Machine-learning estimates, not calculations

[surrogate r2SCAN] SiC (P63mc), Y(i)(+3), 4H: kinetic barrier to long-range diffusion = 2.53 eV
[ML-r2SCAN] ZrO2 (P42/nmc), In_Zr–V_Zr complex in charge state -5, tetragonal: long-range migration barrier = 2.68 eV
[ML-predicted HSE06] Sc2O3 (scandium oxide) (Ia-3), interstitial vanadium diffusion, bixbyite, triply positive: migration barrier = 1.84 eV
[ML-r2SCAN] SnO (P4/nmm), Ag in interstitial configuration [+2], tetragonal: energy barrier for diffusion (excluding formation) = 0.52 eV
[ML-estimated r2SCAN] SiGe, interstitial Al with charge +3, ordered zinc-blende: migration barrier = 0.92 eV
[ML-r2SCAN] LaAlO3 (R-3c), +3 state of interstitial Au, rhombohedral: diffusion barrier = 2.16 eV
[ML-estimated HSE06] ZnSe, vacancy-mediated Hf_Zn (V_Zn partner) carrying total charge -2, zinc-blende: migration enthalpy = 1.73 eV
[surrogate HSE06] GaN (P63mc), Ni on interstitial sites, q = +3, wurtzite: energy barrier for diffusion (excluding formation) = 1.44 eV
[surrogate r2SCAN] ZnTe (F-43m), Ta migration by the vacancy mechanism, zinc-blende, on Zn's site, paired with a vacancy of Zn, charge -1: migration enthalpy = 1.56 eV
[ML-predicted HSE06] MoS2 (P63/mmc), H migration by the interstitial mechanism, bulk 2H, charge -1: migration barrier = 0.67 eV
[estimated HSE06] MgO, +1 state of Sb_i, rock-salt: migration enthalpy = 0.81 eV
[estimated r2SCAN] zinc-blende GaSb, N interstitial [-2]: migration enthalpy = 1.09 eV